Estimated by a model fitted to DFT

| Compound | Theory | Remark | Work of interfacial separation [J/m^2] |
|---|---|---|---|
| Pd3S(111) (Cmcm)/RuAl(110) (Pm-3m) | surrogate r2SCAN+rVV10 | - | 3.5 |
| YPt3(100) (Pm-3m)/PdS(001) (P4_2/m) | surrogate r2SCAN+rVV10 | this method failed a lab check: work of separation | 2.4 |